A fitted model's guesses for possibly hypothetical materials (not calculations).

Ca12Cu6Sn [Im-3]
functional: ML-r2SCAN meta-GGA
ρλ: 35.1 ×10⁻¹⁶ Ω m²

Au2IrIn [P4/mmm]
functional: ML-r2SCAN meta-GGA
ρλ: 18.2 ×10⁻¹⁶ Ω m²

monoclinic Zr₄CTe₅ [#12]
functional: ML-r2SCAN meta-GGA
ρλ: 32.5 ×10⁻¹⁶ Ω m²

tetragonal La₂UTc₂ [#127]
functional: ML-r2SCAN+rVV10
ρλ: 17.2 ×10⁻¹⁶ Ω m²

orthorhombic Mg₂Pd₃Bi₄ [#69]
functional: ML-r2SCAN+rVV10
ρλ: 21.2 ×10⁻¹⁶ Ω m²

Zr4GaFe3Ni2Ge6 [P4/mmm]
functional: ML-r2SCAN meta-GGA
ρλ: 31.3 ×10⁻¹⁶ Ω m²

Mn5CoRh4 [I4/m]
functional: ML-r2SCAN meta-GGA
ρλ: 12.6 ×10⁻¹⁶ Ω m²

rhombohedral Mg₄Ta₃ZrN₈ [#166]
functional: ML-r2SCAN meta-GGA
ρλ: 14.0 ×10⁻¹⁶ Ω m²